* AgBiGeSe3 (space group Imm2), neutral Ag vacancy: ML-r²SCAN+rVV10 vacancy-induced change in total magnetic moment 0.00 μ_B
* Na2SiTa2 (space group Ibam), neutral Ta vacancy: ML-r²SCAN vacancy-induced change in total magnetic moment 0.00 μ_B
* Sr2NiTeO6 (space group C2/c), neutral O vacancy: ML-r²SCAN+U vacancy-induced change in total magnetic moment 0.00 μ_B
* KAcSe2 (space group C2/m), V(Se)^{0}: ML-r²SCAN vacancy-induced change in total magnetic moment 0.01 μ_B